Machine-learning estimates for possibly hypothetical materials.

## Mo (110) on fluorite-structured SrF₂ (111)
ML-r2SCAN+rVV10 results
remark: this method failed a lab check
work of interfacial separation per unit area: 0.58 J/m²

## Li (110) on S-terminated 211 MAX-structured Ti₂SC (0001)
ML-r2SCAN+rVV10 results
remark: this method failed a lab check
work of interfacial separation per unit area: 2.43 J/m²

## Rh (001) on TiSi-terminated Mn5Si3-structured Ti₅Si₃ (0001)
ML-r2SCAN+rVV10 results
remark: this method failed a lab check
work of interfacial separation per unit area: 5.47 J/m²

## W (110) on C (111) (diamond type)
ML-r2SCAN+rVV10 results
remark: this method failed a lab check
work of interfacial separation per unit area: 2.99 J/m²

## Pb (001) on W-terminated CuAl2-structured W₂B (001)
ML-r2SCAN+rVV10 results
remark: this method failed a lab check
work of interfacial separation per unit area: 2.43 J/m²

## Cu₃Au (111) on Ga₂O₃ (0001) (corundum type)
ML-r2SCAN+rVV10 results
remark: this method failed a lab check
work of interfacial separation per unit area: 1.24 J/m²

## Au (001) on Al-terminated 211 MAX-structured Ti₂AlC (0001)
ML-r2SCAN+rVV10 results
remark: this method failed a lab check
work of interfacial separation per unit area: 3.21 J/m²

## CuZn (110) on wolframite-structured MgWO₄ (1̄11)
ML-r2SCAN+rVV10 results
remark: this method failed a lab check
work of interfacial separation per unit area: 0.62 J/m²

## Tl (0001) on C40-structured VSi₂ (112̄1)
ML-r2SCAN+rVV10 results
remark: this method failed a lab check
work of interfacial separation per unit area: 1.25 J/m²

## Ca (001) on paratellurite-structured TeO₂ (101)
ML-r2SCAN+rVV10 results
remark: this method failed a lab check
work of interfacial separation per unit area: 4.05 J/m²

## Pb (001) on Si-terminated X1 oxyorthosilicate-structured La₂SiO₅ (010)
ML-r2SCAN+rVV10 results
remark: this method failed a lab check
work of interfacial separation per unit area: 0.41 J/m²

## Sb (0001) on Ti-terminated Mn5Si3-structured Ti₅Si₃ (101̄1)
ML-r2SCAN+rVV10 results
remark: this method failed a lab check
work of interfacial separation per unit area: 2.02 J/m²